Surrogate-model predictions

[ML-predicted r2SCAN+rVV10] Im-3m Na(100) on Im-3m W(110): work of separation = 1.29 J/m²
[ML-predicted r2SCAN+rVV10] Pm-3m TmIn3(100) on P63/mmc C(0001): work of separation = 0.76 J/m²
[ML-predicted r2SCAN+rVV10] MoC(10-10) on top of KrF2(101) (remark: this method failed a lab check: work of separation): work of separation = 2.26 J/m²
[ML-predicted r2SCAN+rVV10] YbIn(110) on top of BaMoO4(101) (remark: this method failed a lab check: work of separation): work of separation = 1.13 J/m²
[ML-predicted r2SCAN+rVV10] C2/m Al2O3(100) on Fd-3m ZnAl2O4(100): work of separation = 1.32 J/m²
[ML-predicted r2SCAN+rVV10] Al(100) on top of Pd3Sn(110): work of separation = 3.96 J/m²
[ML-predicted r2SCAN+rVV10] CaPtF6(01-12) on top of Sr3V2O8(0001): work of separation = 0.5 J/m²
[ML-predicted r2SCAN+rVV10] Mg(10-10) on top of LaRh2(100): work of separation = 2.5 J/m²
[ML-predicted r2SCAN+rVV10] Ge(110) on top of RhF3(10-14): work of separation = 2.56 J/m²
[ML-predicted r2SCAN+rVV10] Cmce Bi2TeO6(010) on Fm-3m Xe(111): work of separation = 0.17 J/m²
[ML-predicted r2SCAN+rVV10] HfW2(111) on top of Pt2Si3(0001): work of separation = 4.54 J/m²
[ML-predicted r2SCAN+rVV10] bcc W(110) on top of TiS3(10-1) (remark: this method failed a lab check: work of separation): work of separation = 3.21 J/m²
[ML-predicted r2SCAN+rVV10] NaLuS2(10-14) on top of GdGaO3(001): work of separation = 1.09 J/m²
[ML-predicted r2SCAN+rVV10] I41/a CaWO4(101) on P-3m1 Sm2O2S(0001): work of separation = 1.03 J/m²
[ML-predicted r2SCAN+rVV10] PbSe(100) on top of BaZrO3(110): work of separation = 0.86 J/m²
[ML-predicted r2SCAN+rVV10] Ag2F(01-11) on top of CsAu(110) (remark: this method failed a lab check: work of separation): work of separation = 0.86 J/m²
[ML-predicted r2SCAN+rVV10] Fd-3m NdPt2(100) on Pnma YScO3(100) (remark: this method failed a lab check: work of separation): work of separation = 1.83 J/m²
[ML-predicted r2SCAN+rVV10] NbO(110) on top of SnF3(110) (remark: this method failed a lab check: work of separation): work of separation = 2.23 J/m²
[ML-predicted r2SCAN+rVV10] NbGa3(112) on top of Sb2Te3(0001) (remark: this method failed a lab check: work of separation): work of separation = 0.84 J/m²
[ML-predicted r2SCAN+rVV10] Cu3Ge(001) on top of YGe3(001): work of separation = 1.93 J/m²
[ML-predicted r2SCAN+rVV10] ScAl3(110) on top of Ta5Si3(110): work of separation = 3.36 J/m²
[ML-predicted r2SCAN+rVV10] Ti(10-11) on top of ZrW2(110): work of separation = 5.1 J/m²
[ML-predicted r2SCAN+rVV10] Fm-3m Ac(111) on Pm-3m ZrIr3(110): work of separation = 4.21 J/m²
[ML-predicted r2SCAN+rVV10] Mn5Ge3(10-10) on top of Nb2C(100): work of separation = 3.12 J/m²